Values estimated by a neural network.

[ML-DFT-r2SCAN] Ra3(AsO4)2 in P-3m1, no. 164: estimated least direct gap slope with log volume = -4.39 eV
[ML-DFT-r2SCAN] Ti2MoPd in Fm-3m, no. 225: interband ε2 (1.25 eV) = 47.2
[ML-DFT-r2SCAN] SrSnSbTeIr in P-3, no. 147: plasmonic quality −ε1/ε2 at 633 nm = 0.01
[ML-DFT-r2SCAN] La8In3RhAu6 in Pm, no. 6: unscreened plasma energy of free electrons = 2.27 eV
[ML-DFT-r2SCAN] V6RhGe in Pm-3, no. 200 (remark: probably metallic, and in good metals electrons carry most of the heat): minimum lattice thermal conductivity = 1.40 W/(m K)
[ML-DFT-r2SCAN] Sm2Y(GeO4)2(OH)4 in Pmn2_1, no. 31, 300 K: lattice thermal conductivity (c) = 2.35 W/(m K)
[ML-DFT-r2SCAN] Zr2S3 in C2/m: elastic constant (C13) = 56 GPa
[ML-DFT-r2SCAN] Ca2Cu3Ge4 in Fmmm, no. 69: resistivity times mean free path along best axis = 14.2 ×10⁻¹⁶ Ω m²
[ML-DFT-r2SCAN] ScC6N9 in Cmcm, no. 63: distance to the next conduction band = 0.07 eV
[ML-DFT-r2SCAN] V14MoIr2Os2 in P4/mmm, no. 123: sunlight absorbed by an opaque piece = 34.5 %
[ML-DFT-r2SCAN] Ca2O3ZnAl4 in P-4m2: interband ε2 (1.5 eV) = 13.9
[ML-r2SCAN+rVV10 shifted to the HSE06 gap] CsAgMgSe2 in Cm, no. 8: Abbe number = 12.3
[ML-DFT-r2SCAN] Ti2Ta2Co in I4/mmm, no. 139: highest phonon frequency = 291 cm-1
[ML-DFT-r2SCAN] Sr2MoO5 in C2, no. 5: distance to the next conduction band = 0.16 eV
[ML-DFT-r2SCAN] Pb3Co2(CBr)2Br in I4/mmm, no. 139: resistivity times mean free path = 62.7 ×10⁻¹⁶ Ω m²
[ML-r2SCAN+rVV10 shifted to the HSE06 gap] PSe2 in P2_1, no. 4: estimated onset above band gap = 0.159 eV
[ML-DFT-r2SCAN] KTc2(SO4)2(OH)2 in C2/m, no. 12: vibrational free energy (50 K) = 110.6 meV/atom
[ML-r2SCAN+rVV10 shifted to the HSE06 gap] Na3Ac2PuS6 in C2/m, no. 12: birefringence at long wavelengths = 0.108
[ML-DFT-r2SCAN] Zr4SiSnOsRu in P-6m2, no. 187: interband ε2 (0.5 eV) = 57
[ML-DFT-r2SCAN] CaPd2 in Imma: vibrational free energy (1000 K) = -449 meV/atom
[ML-r2SCAN shifted to the HSE06 gap] cubic Sr2MgMoO6: onset of direct absorption at 10 per μm = 4.03 eV
[ML-DFT-r2SCAN] FrK2Ga9 in I-4m2, no. 119: elastic constant (C12) = 20 GPa
[ML-r2SCAN+rVV10] Nb4S2C3 in P-3m1: cohesive energy = 7.09 eV/atom
[ML-r2SCAN+U] K3Ni2PaO6 in C2/m: hole density of states mass = 7.4 m_e